Estimated by a model fitted to DFT

Calculations on interstitial vanadium diffusion in tungsten disulfide (WS2) (P6_3/mmc, No. 194) (bulk 2H, q=+1) with ML-DFT-HSE06 yield a migration barrier of 1.11 eV. Calculations on interstitial vanadium diffusion in AlN (q=+3) with estimated r2SCAN yield a migration barrier of 2.16 eV. Calculations on vacancy-mediated S diffusion in InP (F-43m) (zinc-blende, on P's site, paired with a vacancy of P, charge -2) with ML-estimated r2SCAN yield a kinetic barrier to long-range diffusion of 2.38 eV. Calculations on Cl_i, q = -1 in MgO (rock-salt) with ML-r2SCAN yield a rate-limiting migration barrier of 1.48 eV. With ML-predicted r2SCAN, we obtain for Pt_N bound to a nearest-neighbour N vacancy in TaN (P-6m2) (WC-type) an activation energy for migration of 5.02 eV. Calculations on Hf migration by the vacancy mechanism in CaF2 (Fm-3m) (fluorite-type, on Ca's site, paired with a vacancy of Ca, charge 0) with estimated HSE06 yield a diffusion barrier of 2.91 eV. Calculations on Ru_Si bound to a nearest-neighbour Si vacancy in the -2 charge state in 4H-SiC with estimated r2SCAN yield an activation energy for migration of 3.69 eV. Calculations on interstitially diffusing W [+6] in LaAlO3 (rhombohedral) with surrogate r2SCAN yield a migration barrier of 3.77 eV. With ML-estimated r2SCAN, we obtain for C-site I with an adjacent C vacancy in TaC (Fm-3m) (rock-salt) a diffusion barrier of 4.13 eV. With ML-r2SCAN, we obtain for interstitially diffusing Ag with charge -1 in hafnon, HfSiO4 a hopping barrier for long-range diffusion of 0.22 eV. With ML-r2SCAN, we obtain for migration of interstitial nickel in ZnS (F-43m) (zinc-blende, charge +2) a migration barrier of 0.62 eV. With estimated r2SCAN, we obtain for Mn in interstitial configuration in charge state 0 in Sc2O3 (Ia-3) (bixbyite) a migration barrier of 1.03 eV.